These calculated values have been blurred a little, so none is exact

[approximate HSE06] bulk 2H-MoS2, one P atom in place of a host S atom adjacent to P at a site normally held by S (remark: P_S–P_S(-1) has its parts in two layers; P_S–P_S(-2) has its parts in two layers): -1/-2 ionization level above the VBM = 0.63 eV
[approximate HSE06] alpha-Al2O3 [R-3c], Ca on Al's site next to a vacancy of Al (remark: Ca_Al–v_Al(0) can rearrange into a lower defect; Ca_Al–v_Al can rearrange into a lower defect; v_Al can rearrange into a lower defect): binding energy (positive if they attract) (between neutral defects) = 1.02 eV
[approximate HSE06] monoclinic ZrO2, vacancy of O next to a vacancy of O: binding energy of the 0 complex = 0.49 eV
[approximate HSE06] wurtzite ZnO [P63mc], 1NN complex of the Si_Zn substitutional defect with the Zn vacancy: fixed-charge binding energy for Si_Zn(+2) + v_Zn(0) → Si_Zn–v_Zn(+2) = 0.96 eV